Machine-learning estimates, not calculations

zinc-blende GaAs, Ta on Ga's site next to interstitial Mn / ML-estimated HSE06 / charge-neutral pair binding energy: 0.56 eV
hexagonal GaN, nearest-neighbour pair of La at a site normally held by Ga and a single Cl atom replacing N / ML-predicted HSE06 / binding energy associated with Cl_N(0) + La_Ga(0) → Cl_N–La_Ga(0): 0.28 eV
low quartz (SiO<sub>2</sub>), complex of an interstitial copper atom and an interstitial vanadium atom / ML-predicted HSE06 hybrid DFT (remark: shallow levels aren't counted) / (+4/+3) CTL above the VBM: 0.71 eV
rock-salt MgO, first-neighbour pair formed by F on the O sublattice and an interstitial Ni atom / ML-predicted HSE06 (remark: shallow levels aren't counted) / ε(+3/+2) referenced to the valence band edge: 1.68 eV
SiC [F-43m], N_i [+2], 3C / ML-r2SCAN / migration energy: 2.42 eV
GaSb [F-43m], Hf atom at an interstitial site [+4], zinc-blende / ML-predicted HSE06 / activation energy for migration: 1.9 eV
polar orthorhombic HfO2, F on the O site next to Na replacing a Hf atom / ML-HSE06 (remark: shallow levels aren't counted) / +1/0 charge-state transition energy above the VBM: 0.78 eV
alpha-BeO, single In atom replacing Be and interstitial K on neighbouring sites / ML-HSE06 / binding energy (positive if they attract) (between neutral defects): 3.28 eV
rutile SnO2, first-neighbour pair formed by the Nb-on-Sn substitution and substitutional Se on the O site / ML-predicted HSE06 / charge-neutral pair binding energy: 0.07 eV
cubic Sc2O3 [Ia-3], Br_O-Te_O complex / ML-estimated HSE06 / binding energy for all-neutral constituents: 0.65 eV
alpha-Al2O3 [R-3c], substitutional N on the O site with substitutional Fe on the Al site as its nearest neighbour / estimated HSE06 (remark: shallow levels aren't counted) / ε(+3/+2) measured down from the conduction band edge: 7.19 eV
wurtzite AlN, interstitial Ar in charge state 0 / estimated r2SCAN / migration barrier: 1.08 eV